ML-r²SCAN+rVV10 gives a Bi$_{2}$AsSe(10-17) slab [R-3m] a surface energy γ of 0.33 J/m^2.
ML-r2SCAN predicts that a (20-25) slab of iron(III) fluoride (FeF$_{3}$) [R-3c] (from the bulk band edges) has an ionization potential (IP) of 11.00 eV.
ML-r2SCAN predicts that Ta$_{3}$CaBa$_{2}$N$_{3}$F$_{12}$ [Amm2] has a K$_{0}$ of 65 GPa.
ML-r2SCAN predicts that Ga$_{2}$Mg$_{3}$Sr$_{2}$ [C2/m] has a bare plasma frequency ω$_{pl}$ of 3.87 eV.
ML-r²SCAN with HSE06 band edges predicts that Cl replacing O (Cl$_\text{O}$) in C$_{11}$H$_{19}$N$_{4}$O$_{4}$P [P-1] (growth conditions giving the lowest defect formation energy) (remark: further charges may be stable) has a defect formation energy with E$_{F}$ halfway between the VBM and CBM of 1.91 eV.
ML-r²SCAN+rVV10 predicts that SnMgAsP [I2$_{1}$2$_{1}$2$_{1}$] (remark: without LO-TO splitting) has a maximum zone-center phonon frequency (no LO-TO splitting) of 344 cm^-1.
ML-r²SCAN+rVV10 with HSE06 band edges predicts that the orthorhombic Na$_{2}$PtO$_{2}$(001)/cubic NaF(100) heterointerface has a band offset VBM(film) − VBM(substrate) of 4.94 eV.
ML-r²SCANh gives MoCrO$_{4}$ [Cmm2] (remark: without LO-TO splitting) a maximum zone-center phonon frequency (no LO-TO splitting) of 806 cm^-1.